At the ML-r2SCAN+rVV10 with HSE06 band edges level, the CuZn(110)/SnS2 monolayer junction (remark: this method failed a lab check) shows an electron barrier of 0.66 eV.

According to ML-r2SCAN+rVV10 with HSE06 band edges, monolayer BiOCl on Nb(100) (remark: this method failed a lab check) has an electron barrier of -0.59 eV.

At the ML-r2SCAN+rVV10 with HSE06 band edges level, monolayer PdSe2 on RhTe2 (remark: this method failed a lab check) shows an electron barrier of 1.22 eV.

According to ML-r2SCAN+rVV10 with HSE06 band edges, the Ru(10-10)/InSe monolayer junction (remark: this method failed a lab check) has an electron barrier of 1.02 eV.

According to ML-r2SCAN+rVV10 with HSE06 band edges, the Cr(110)/PtS2 monolayer junction (remark: this method failed a lab check) has an electron barrier of 1.42 eV.

According to ML-r2SCAN+rVV10 with HSE06 band edges, the Cu(100)/TiS3 monolayer junction (remark: this method failed a lab check) has an electron barrier of 0.20 eV.

At the ML-r2SCAN+rVV10 with HSE06 band edges level, monolayer MoSi2N4 on CuZn(110) (remark: this method failed a lab check) shows an electron barrier of 0.86 eV.

At the ML-r2SCAN+rVV10 with HSE06 band edges level, monolayer Bi2Se3 on NbC(100) (remark: this method failed a lab check) shows an electron barrier of -0.89 eV.

According to ML-r2SCAN+rVV10 with HSE06 band edges, monolayer BiOBr on VS2 (remark: this method failed a lab check) has an electron barrier of 0.79 eV.

According to ML-r2SCAN+rVV10 with HSE06 band edges, the Mo(110)/MoTe2 monolayer junction (remark: this method failed a lab check) has an electron barrier of 0.65 eV.

At the ML-r2SCAN+rVV10 with HSE06 band edges level, monolayer PdSe2 on Ni(111) (remark: this method failed a lab check) shows an electron barrier of 1.03 eV.

According to ML-r2SCAN+rVV10 with HSE06 band edges, monolayer HfSe2 on Ru(11-20) (remark: this method failed a lab check) has an electron barrier of 0.40 eV.

According to ML-r2SCAN+rVV10 with HSE06 band edges, the Sb(01-12)/PdSe2 monolayer junction (remark: this method failed a lab check) has an electron barrier of 0.74 eV.

At the ML-r2SCAN+rVV10 with HSE06 band edges level, the AuIn2(111)/antimonene monolayer junction (remark: this method failed a lab check) shows an electron barrier of 0.73 eV.

At the ML-r2SCAN+rVV10 with HSE06 band edges level, the Zr(10-10)/MoSSe monolayer (Se side down) junction (remark: this method failed a lab check) shows an electron barrier of 0.82 eV.

At the ML-r2SCAN+rVV10 with HSE06 band edges level, monolayer α-In2Se3 (tetrahedral In down) on Ru(10-10) (remark: this method failed a lab check) shows an electron barrier of 0.24 eV.